Machine-learning estimates, not calculations

4H-SiC, Be_C-Zr_C pair
functional: ML-HSE06
remark: shallow levels aren't counted
transition level above valence band (-1/-2): 2.57 eV

diamond cubic Si, In on Si's site next to Zn on Si's site
functional: estimated HSE06
pair binding energy at total charge +1: 1.47 eV

baddeleyite-type HfO2, nearest-neighbour configuration of the Te_O substitutional defect and the Ti-on-Hf substitution
functional: estimated HSE06
remark: shallow levels aren't counted
location of ε(-1/-2) above the valence band edge: 5.24 eV

ZnS in F-43m, Be migration by the interstitial mechanism, zinc-blende, charge +2
functional: ML-predicted r2SCAN
migration enthalpy: 0.84 eV

BeO in P63mc, C_O bound to a nearest-neighbour O vacancy [+2], wurtzite
functional: ML-estimated HSE06
migration enthalpy: 2.78 eV

α-Al2O3, Sn on the Al site beside Cl at an O site
functional: ML-estimated HSE06
binding energy (positive if they attract) (Cl_O(+1) + Sn_Al(-1) → Cl_O–Sn_Al(0)): 0.99 eV

cubic diamond (C), one Li atom in an interstitial position with Si substituting for C as its nearest neighbour
functional: ML-estimated HSE06
remark: shallow levels aren't counted
E_C − ε(0/-1): 0.89 eV

alpha-quartz SiO2 in P3221, one Sc atom in place of a host Si atom next to a single C atom replacing Si
functional: estimated HSE06
remark: shallow levels aren't counted
E(0/-1) − E_VBM: 2.13 eV

HfZrO4 in Pc, Li occupying one Zr site immediately neighbouring W on the Hf sublattice, an ordered alloy
functional: ML-predicted HSE06
remark: shallow levels aren't counted
transition level above valence band (+1/-1): 1.29 eV

β-Si3N4, Sc on Si's site next to Si on N's site
functional: surrogate HSE06
energy gain upon Sc_Si(+1) + Si_N(+2) + h⁺ → Sc_Si–Si_N(+4): 5.84 eV

Ga2O3, 0 state of the Sn interstitial, β-phase
functional: ML-predicted HSE06
migration barrier: 0.62 eV

2H-MoS2, Li_Mo-Ni_Mo complex
functional: ML-estimated HSE06
binding energy (positive if they attract) (between neutral defects): 0.97 eV

wurtzite AlN in P63mc, nearest-neighbour configuration of substitutional Mn on the Al site and Sc on the Al sublattice
functional: ML-predicted HSE06
binding energy of the complex formed via Mn_Al(+2) + Sc_Al(0) → Mn_Al–Sc_Al(+2): 0.04 eV

wurtzite GaN in P63mc, S on N's site next to interstitial Li
functional: ML-HSE06
binding energy evaluated at the conduction band's bottom: -0.42 eV

hexagonal La2O3 in P-3m1, F_O-W_La pair
functional: estimated HSE06
remark: shallow levels aren't counted
+1/0 thermodynamic level (from VBM): 4.36 eV